tetragonal ZnBeSi₂N₄ (I4̄), lithium-on-zinc substitution / ML-hybrid DFT (HSE06) (remark: further charges may be stable) / (0/-1) CTL above the VBM 0.7 eV
a-In₀.₂Sb₀.₀₉Te₀.₇₁ / ML-DFT (r2SCAN) (remark: a learned potential made the glass) / static relative permittivity ε_r 32
monoclinic Er₈ZrTa₉VO₃₉ (P2) / ML-r2SCAN+rVV10 / bulk modulus B 176 GPa
Ca2InAl (Fm-3m), (110) surface / ML-RPBE / ΔE_OH* (RPBE) -1.7 eV
PbHf₀.₅Ge₀.₅O₃/LaSc₀.₇₅In₀.₂₅O₃ interface on LSAT(001) / an ML model of a dielectric-dependent hybrid + SOC (remark: this method failed a lab check) / band offset CBM(LaSc₀.₇₅In₀.₂₅O₃) − CBM(PbHf₀.₅Ge₀.₅O₃) 2.6 eV
tetragonal Sn₁₂Ge₃Te₆SeS₂ (I4mm) / ML-r2SCAN+rVV10 / ΔE_f -0.2 eV per atom
rhombohedral MgPtCr₂O₆ (R3) / ML-r2SCAN+U / estimated bandgap 2.2 eV
monoclinic Sr₂V₃O₉ (Cc) / ML-r2SCAN+U / shear modulus G 41 GPa